Output of a DFT surrogate for materials that may not exist (not first-principles results).

## orthorhombic HgO (Pbcm, orthorhombic), mercury diffusion via vacancies, ion charge: 2, path: the easiest
ML-HSE06 on a learned potential's paths results
E_m: 0.6 eV